Crystal & Space group & Theory & ε$_{s}$ \\
\hline
Ca1 Sn4 Te5 & C2/m & ML-HSEsol & 170 \\
Ba3AgF7 & Cmcm & ML-r²SCAN & 11.6 \\
PdCS3 & P2/c & ML-r²SCAN+U and HSE06 & 6.7 \\
Pb2 Sb1 Te8 Y3 & C2/m & ML-r²SCAN and r²SCAN+rVV10 & 34.5 \\